Estimated by a model fitted to DFT

crystal  theory  interface separation energy [J/m2]
Fd-3m ZnAl2S4(100) on Fm-3m Rb2SnCl6(100)  surrogate r2SCAN+rVV10  0.25